Estimates, from a fitted model

For each compound: ML-estimated Debye temperature [K]; ML-estimated shear modulus G [GPa]; ML-estimated thermal conductivity [W/(m K)]
Pr2Pd2.8In0.7S2: 226, 33.3, 11
hexagonal SrBr₅ (No. 191): 131, 6.1, 0.59
S₂Pd₃Sn: 205, 25.6, 6.0
SrGe₃Au: 258, 29.6, 28
GaZnF₅: 407, 37.8, 3.9
Ni₂BaN₂: 331, 46.2, 10
CaPPt₃: 203, 58, 11
cubic CoPd₃Si (No. 198): 315, 63, 11
Pb₃Ni₂Y₃: 236, 36.4, 11
RhY₂: 185, 13.9, 5.7
C₂Ir: 425, 123, 50
InCl₃: 166, 7.8, 1.7
hexagonal Ta₂V₃.₄₂Si₀.₅₈ (No. 194): 370, 87, 11
MoCrCu₂O₆: 355, 33.2, 2.2
tetragonal La₀.₉Cu₀.₁FeVO₀.₈₅ (No. 129): 315, 45.5, 3.0
Ba₀.₈₉Ir₃.₆Rh₀.₄P₁₂: 398, 91, 7.9